Estimated by a model fitted to DFT

surrogate r2SCAN+rVV10 run on cubic SrF2 (111) grown on orthorhombic CaSO4 (100) finished: work of separation per unit area = 0.47 J/m²
surrogate r2SCAN+rVV10 run on C2/c GdNbO4(010) on Fm-3m Ar(111) finished: work of separation per unit area = 0.14 J/m²
surrogate r2SCAN+rVV10 run on hexagonal Ta3AlC2 (0001) grown on orthorhombic IrGe (101) finished: work of separation per unit area = 4.73 J/m²
surrogate r2SCAN+rVV10 run on CrB-type TaB (010) grown on cubic NdSe (100) finished: work of separation per unit area = 2.42 J/m²
surrogate r2SCAN+rVV10 run on rhombohedral MgPdF6 (01-12) grown on foordite SnNb2O6 (100) finished: work of separation per unit area = 1.63 J/m²
surrogate r2SCAN+rVV10 run on Fm-3m PbTe(100) on P-1 HfZrO4(001) [baddeleyite (001)] finished: work of separation per unit area = 0.56 J/m²
surrogate r2SCAN+rVV10 run on trigonal Ag2F (10-10) grown on MAX-phase Ti2GaN (0001) finished: work of separation per unit area = 4.15 J/m²
surrogate r2SCAN+rVV10 run on Fm-3m Cu(110) on Pnma SrGd2O4(001) (remark: this method failed a lab check: work of separation) finished: work of separation per unit area = 1.09 J/m²
surrogate r2SCAN+rVV10 run on Pm-3m LiTl(110) on R-3c Al2O3(0001) (remark: this method failed a lab check: work of separation) finished: work of separation per unit area = 1.59 J/m²
surrogate r2SCAN+rVV10 run on tetragonal TaP (101) grown on cubic MgAu (111) finished: work of separation per unit area = 2.21 J/m²
surrogate r2SCAN+rVV10 run on MoC (10−11) with a NiAl (110) overlayer (remark: this method has passed no lab check, and failed one on pairs that react) finished: interface separation energy = 3.18 J/m²
surrogate r2SCAN+rVV10 run on NaCl (110) with a Cr (110) overlayer (remark: this method failed a lab check: a work of adhesion's change between two substrates) finished: interface separation energy = 0.73 J/m²
surrogate r2SCAN+rVV10 run on TaN (10-10) (P-6m2) grown on orthorhombic antiperovskite Sr3SiO (010) (remark: this method failed a lab check: work of separation) finished: work of separation per unit area = 1.24 J/m²
surrogate r2SCAN+rVV10 run on Fm-3m Co2MnAl(100) on Fm-3m VN(100) finished: work of separation per unit area = 4.41 J/m²
surrogate r2SCAN+rVV10 run on rock-salt InTe (100) grown on trigonal CaMg2Sb2 (10-11) (remark: this method failed a lab check: work of separation) finished: work of separation per unit area = 0.58 J/m²
surrogate r2SCAN+rVV10 run on P-3m1 CaI2(0001) on P6/mmm Li3N(10-10) finished: work of separation per unit area = 0.23 J/m²
surrogate r2SCAN+rVV10 run on cubic YB6 (110) grown on L12 ScRh3 (100) finished: work of separation per unit area = 4.71 J/m²
surrogate r2SCAN+rVV10 run on Pmmn RuB2(110) on P6/mmm ThNi2(10-10) finished: work of separation per unit area = 4.51 J/m²
surrogate r2SCAN+rVV10 run on Im-3m Mo(110) on P4/nmm BaHfN2(001) (remark: this method failed a lab check: work of separation) finished: work of separation per unit area = 0.89 J/m²
surrogate r2SCAN+rVV10 run on cubic Mo3Ga (100) grown on 4H-CdBr2 (0001) [4H polytype] (remark: this method failed a lab check: work of separation) finished: work of separation per unit area = 0.63 J/m²
surrogate r2SCAN+rVV10 run on cubic ScPt3 (100) grown on hexagonal Tm (10-10) finished: work of separation per unit area = 4.68 J/m²
surrogate r2SCAN+rVV10 run on I4/mmm Bi2O2Se(101) on Pnma BaSi2O5(100) finished: work of separation per unit area = 0.5 J/m²
surrogate r2SCAN+rVV10 run on hexagonal Co (10-10) grown on cubic LaCd (100) finished: work of separation per unit area = 3.65 J/m²
surrogate r2SCAN+rVV10 run on trigonal Sm2O2Se (01-11) grown on orthorhombic AlGaN2 (010) [wurtzite (10-10)] finished: work of separation per unit area = 1.21 J/m²